Values estimated by a neural network for known or invented materials (not calculations)

Task: estimate the ML-DFT-r2SCAN result for the dilute limit of Ir doping in Ti in P6_3/mmc.
Answer: impurity solution energy relative to its pure element -1.36 eV

Task: estimate the ML-r2SCAN+rVV10 result for melt-quenched amorphous Ge–Sb–Se (16 at.% Ge, 53 at.% Sb and 31 at.% Se) (remark: a learned potential made the glass).
Answer: material density 5.57 g/cc

Q: What does ML-DFT-r2SCAN give for Zn4Ba4Ge19(12-32) in R3c?
A: The valence band maximum below the vacuum level is 3.93 eV.

Q: What does ML-r2SCAN+rVV10 give for monolayer BiOCl contacted by Zn(0001)?
A: The unrelaxed separation energy per unit area is 0.28 J/m^2.

Q: What does ML-DFT-r2SCAN give for CoZnMn2 in F-43m?
A: The bulk modulus K is 114 GPa.

Q: What does ML-DFT-r2SCAN give for CaLaNi2Al4 in Amm2?
A: The predicted energy gap is 0.00 eV.

Task: estimate the ML-r2SCAN+rVV10 with HSE06 band edges result for a Tl(0001) coating on LiF(001).
Answer: n-type SBH 5.75 eV

Task: estimate the ML-DFT-r2SCAN result for C8H12N6O6 in P3m1 (remark: without LO-TO splitting).
Answer: ω_max(Γ) 3489 1/cm